Approximate values: calculated results with some random noise added.

Approximate HSE06 | diffusion of the As_Ge-V_Ge complex in diamond-cubic germanium (Fd-3m, doubly negative, unpaired electrons: 1) (remark: At the lowest form or the saddle a carrier is only weakly bound, and spreads over much of the supercell; The program warned of excitonic_instability at the lowest form or on the highest hop, so an electronic state may not be the lowest) | 3D migration energy barrier E_m | 0.66 eV
We report the approximate r2SCAN+rVV10 interface separation energy for a CsCl-type VTc(110)/orthorhombic Sb2S3(101) junction (remark: this method failed a lab check: work of separation) as about 3.32 J m-2.
With the approximate r2SCAN functional, the highest solute-jump saddle-point energy E_sp for diffusion of the As_N-V_N complex in rock-salt zirconium(III) nitride (Fm-3m) works out to about 3.5 eV.
Using approximate HSE06, we find that the ΔE_m ([0 0 1] direction) for C_i diffusion in rutile tin(IV) oxide (P42/mnm, net charge +4) is about 0.6 eV.
The approximate HSE06 data give the metastable E_c − ε(−1/−2) for an aluminum atom occupying a hafnium lattice site next to an aluminum atom occupying a hafnium lattice site in ordered Hf0.5Zr0.5O2 (Pc, chemically ordered alloy) as 4.09 eV.
The approximate PBE0 ε(+2/+1) − E_v for a calcium atom occupying an aluminum lattice site next to a vacancy on the nitrogen sublattice in wurtzite aluminium nitride is 1.60 eV.
Property: ε(+5/+3) − E_v; system: a carbon atom occupying an oxygen lattice site next to an yttrium atom occupying a hafnium lattice site in monoclinic hafnium dioxide (P21/c) (remark: C_O–Y_Hf(+5) has rearranged away from the named sites; C_O–Y_Hf(+5) may not be converged); approximate r2SCAN value: about 1.5 eV.
